Estimates, from a fitted model

# ML-estimated elastic stiffness c_11 [GPa]; ML-estimated hardness [GPa]
LaAgO2 is 140 3.76
MnSiPd2 is 170 3.47
Ti0.9V0.1 is 149 2.78
Cr2ZnF8 is 159 4.92
In0.74Sc0.26N is 241 9.2
Ba0.8Sr0.2O is 129 3.89
ScH3 is 178 6.8
LuCo2Ru2N is 319 8.9
GaTe2AsSe8 is 40.8 1.15
Ti1.007S1.8O0.2 is 131 2.17
Al3Au7 is 180 3.18
PdAlCu2 is 168 3.59
Y2Se3 (space group R-3c, #167) is 89 2.62
Si3Pt5 is 303 7.9
ScAgF4 is 137 2.12
LuNi2B2Si is 289 11.5